# A fitted model's guesses for known or invented materials

ML-r²SCAN+rVV10 with HSE06 band edges run on TlF(100) [Pbcm]/4H SiC(0001)A junction finished: valence-band edge of TlF above that of SiC = -1.29 eV
ML-r²SCAN+rVV10 with HSE06 band edges run on Cs2ZrCl6(100) [Fm-3m]/SnO2(100) [P4_2/mnm] junction finished: valence-band edge of Cs2ZrCl6 above that of SnO2 = 1.66 eV
ML-r²SCAN+rVV10 with HSE06 band edges run on Se(10-10) [P3_121]/CuBSe2(101) [I-42d] junction finished: valence-band edge of Se above that of CuBSe2 = -0.39 eV
ML-r²SCAN+rVV10 with HSE06 band edges run on Si(110) [Fd-3m]/InTaO4(110) [P2/c] junction finished: valence-band edge of Si above that of InTaO4 = 3.77 eV
ML-r²SCAN+rVV10 with HSE06 band edges run on Ga2AsP(100) [P-4m2] [zincblende (110)]/SrSe(100) [Fm-3m] junction finished: valence-band edge of Ga2AsP above that of SrSe = 0.68 eV
ML-r²SCAN+rVV10 with HSE06 band edges run on MgBr2(0001) [P-3m1]/InP(111)B [F-43m] junction finished: valence-band edge of MgBr2 above that of InP = -3.36 eV
ML-r²SCAN+rVV10 with HSE06 band edges run on KF(100) [Fm-3m]/AlInAs2(001) [P-4m2] [zincblende (100)] junction finished: valence-band edge of KF above that of AlInAs2 = -4.90 eV
ML-r²SCAN+rVV10 with HSE06 band edges run on CdSe(10-10) [P6_3mc]/HfO2(110) [Fm-3m] junction finished: valence-band edge of CdSe above that of HfO2 = 1.86 eV
ML-r²SCAN+rVV10 with HSE06 band edges run on InSe(0001) [R3m]/Rb2S5(001) [P2_12_12_1] junction finished: valence-band edge of InSe above that of Rb2S5 = -0.37 eV
ML-r²SCAN+rVV10 with HSE06 band edges run on PtS(101) [P4_2/mmc]/TiPtGe(110) [F-43m] junction finished: valence-band edge of PtS above that of TiPtGe = -0.30 eV
ML-r²SCAN+rVV10 with HSE06 band edges run on SrMg2As2(10-11) [P-3m1]/RbNdS2(10-14) [R-3m] junction, lattice match 2 (remark: 4f levels left out) finished: valence-band edge of SrMg2As2 above that of RbNdS2 = 1.54 eV
ML-r²SCAN+rVV10 with HSE06 band edges run on Fddd BaAu2P4(001) on I4/mmm SnF4(001) finished: valence-band edge of BaAu2P4 above that of SnF4 = 5.30 eV
ML-r²SCAN+rVV10 with HSE06 band edges run on HgF2(111) [Fm-3m]/CuGaSe2(101) [I-42d] junction finished: valence-band edge of HgF2 above that of CuGaSe2 = -2.09 eV
ML-r²SCAN+rVV10 with HSE06 band edges run on ZnCl2(010) [Pna2_1]/SrS2(001) [I4/mcm] junction finished: valence-band edge of ZnCl2 above that of SrS2 = -3.07 eV
ML-r²SCAN+rVV10 with HSE06 band edges run on KBr(100) [Fm-3m]/PrNbO4(22-1) [C2/c] junction (remark: 4f levels left out) finished: valence-band edge of KBr above that of PrNbO4 = 0.30 eV
ML-r²SCAN+rVV10 with HSE06 band edges run on PrNbO4(22-1) [C2/c]/Lu2SiO5(11-1) [C2/c] junction (remark: 4f levels left out) finished: valence-band edge of PrNbO4 above that of Lu2SiO5 = 0.07 eV
ML-r²SCAN+rVV10 with HSE06 band edges run on InF3(10-14) [R-3c]/BaTiO3(110) [P4mm] junction finished: valence-band edge of InF3 above that of BaTiO3 = -3.38 eV
ML-r²SCAN+rVV10 with HSE06 band edges run on Rb2Se(111) [Fm-3m]/CuGaTe2(110) [I-42d] junction finished: valence-band edge of Rb2Se above that of CuGaTe2 = 0.31 eV
ML-r²SCAN+rVV10 with HSE06 band edges run on YN(100) [Fm-3m]/SiO2(10-10) [P3_221] junction finished: valence-band edge of YN above that of SiO2 = 2.87 eV
ML-r²SCAN+rVV10 with HSE06 band edges run on SiC2N4(100) [Pn-3m]/SrF2(111) [Fm-3m] junction finished: valence-band edge of SiC2N4 above that of SrF2 = 2.51 eV
ML-r²SCAN+rVV10 with HSE06 band edges run on P-4m2 Si3Ge(210) [diamond structure (310)] on I-42d AgAlTe2(101) finished: valence-band edge of Si3Ge above that of AgAlTe2 = 0.59 eV
ML-r²SCAN+rVV10 with HSE06 band edges run on Cs2PtC2(10-10) [P-3m1]/AlInAs2(100) [P-4m2] [zincblende (110)] junction, lattice match 2 finished: valence-band edge of Cs2PtC2 above that of AlInAs2 = 1.40 eV
ML-r²SCAN+rVV10 with HSE06 band edges run on Pm-3m Mg3NF3(100) on Fd-3m Ge(111) finished: valence-band edge of Mg3NF3 above that of Ge = -3.28 eV
ML-r²SCAN+rVV10 with HSE06 band edges run on R-3m KNdS2(0001) on R-3m RbLuS2(0001) (remark: 4f levels left out) finished: valence-band edge of KNdS2 above that of RbLuS2 = -0.13 eV